Predictions of a model fitted to DFT for materials that may not exist

crystal	symmetry	theory	static dielectric constant κ
AmSi2O2N2	P1	ML-r2SCAN meta-GGA	12.1
Sr2Cl3F13	P-1	ML-PBE0	7.0